Exercise 4. Use the fact that the ML-estimated band gap of CsNdSe₂ is 3.05 eV.
Correction: the ML-estimated band gap of Sm₀.₄Gd₁.₆RuO₆ is 1.32 eV.
Li₄NBr (R3̄m, #166)'s room-temperature ML-estimated lattice constant a is 3.651 angstroms.
// K₂Pd₀.₄Pt₀.₆Br₄: ML-estimated band gap is 1.46 electronvolts
Chapter 3 focuses on BaCdC₄F₈, with an ML-estimated enthalpy of formation of -2.0 eV/atom.
ML-estimated melting point of TlH₃ at 300 K: 392 K
This thesis concerns MnIn₂PbSe₅, which has an ML-estimated band-gap energy of 1.32 electron volts.
The accepted ML-estimated thermal conductivity λ of LiNi₇ is 138 W/mK.
LaCdPO? ML-estimated band-gap energy is 2.00 electronvolts.
ML-estimated fundamental gap [SrCd₂Sb₁.₈₅As₀.₁₅] = 0.44 eV
The ML-estimated modulus of compression of Co₂H₄S₂Se₁₀W₃ is of order 52 GPa.
Parameter used for NaNiVO₄ — ML-estimated bulk modulus B: 75 GPa
DyNdO₃ datasheet
ML-estimated formation enthalpy (typ.): -3.82 eV atom⁻¹
The room-temperature ML-estimated thermal conductivity k of Ba₄Zr₂.₂₅Hf₀.₇₅S₁₀ is 0.36 W/m·K.
Product: ordered Zr₀.₈₇₅Ti₀.₁₂₅O₂
ML-estimated static permittivity: 30.4
ML-estimated electrical resistivity of Pd₂Ge is 33.6 microhm-centimetres at RT.